Machine-learning estimates, not calculations

surrogate hybrid DFT (HSE06) run on hexagonal lanthanum sesquioxide, Hf-for-La substitution paired with an As-for-O substitution finished: binding energy (neutral defects, > 0 is attractive) = 3.13 eV
ML-estimated DFT (r2SCAN) run on diamond-cubic carbon, C-vacancy-assisted migration of C-site Pt, -2 charge state finished: migration barrier = 8.34 eV
estimated hybrid DFT (HSE06) run on wurtzite gallium mononitride, Be in an interstitial position paired with a Na-for-Ga substitution finished: binding energy (Na_Ga[-1] + Be_i[+2] ⇌ (Na_Ga–Be_i)[+1], > 0 is attractive) = 2.38 eV
estimated DFT (r2SCAN) run on zircon-type hafnium(IV) silicate, migration of the Mo interstitial, +6 charge state finished: migration barrier = 1.41 eV
ML-predicted DFT (r2SCAN) run on ordered crystalline indium gallium zinc oxide, migration of the As interstitial, -1 charge state finished: migration barrier = 0.76 eV
ML-hybrid DFT (HSE06) run on bixbyite diindium trioxide, migration of the Ge interstitial, +2 charge state finished: migration barrier = 1.29 eV
surrogate DFT (r2SCAN) run on GeO2 (P3121), Mo migration by the interstitial mechanism, α-quartz, charge +3 finished: migration barrier = 1.03 eV
estimated hybrid DFT (HSE06) run on zinc-blende gallium(III) antimonide (F-43m, #216), W-for-Ga substitution paired with a Hf-for-Ga substitution (remark: shallow levels aren't counted) finished: (+2/+1) charge transition level below the CBM = 0.45 eV
ML-estimated hybrid DFT (HSE06) run on MgO (magnesium monoxide) (Fm-3m, #225), Y-for-Mg substitution paired with a B-for-Mg substitution finished: binding energy (B_Mg[-2] + Y_Mg[0] ⇌ (B_Mg–Y_Mg)[-2], > 0 is attractive) = 1.84 eV
ML-estimated hybrid DFT (HSE06) run on wurtzite BeO (P63mc), Cd on Be's site next to Li on Be's site finished: binding energy (Cd_Be[-2] + Li_Be[-1] ⇌ (Cd_Be–Li_Be)[-3], > 0 is attractive) = -0.86 eV
estimated hybrid DFT (HSE06) run on cubic zinc monoselenide, Ni in an interstitial position paired with an Al-for-Zn substitution finished: binding energy (EF at the CBM, > 0 is attractive) = 0.1 eV
estimated DFT (r2SCAN) run on zinc-blende ZnS, migration of the Pd interstitial, +2 charge state finished: migration barrier = 0.69 eV
ML-predicted hybrid DFT (HSE06) run on monoclinic HfO2 (P21/c), Mn on Hf's site next to Y on Hf's site (remark: shallow levels aren't counted) finished: (-3/-4) charge transition level below the CBM = 0.33 eV
ML-predicted DFT (r2SCAN) run on SiC (F-43m), Li migration by the vacancy mechanism, 3C, on C's site, paired with a vacancy of C, charge +1 finished: migration barrier = 4.91 eV
ML-predicted hybrid DFT (HSE06) run on diamond cubic Si (Fd-3m), Ag on Si's site next to interstitial O finished: binding energy (neutral defects, > 0 is attractive) = 0.5 eV
ML-hybrid DFT (HSE06) run on hexagonal boron nitride, vacancy on the B sublattice paired with a N antisite on the B site finished: binding energy (N_B[0] + V_B[-1] ⇌ (N_B–V_B)[-1], > 0 is attractive) = 1.8 eV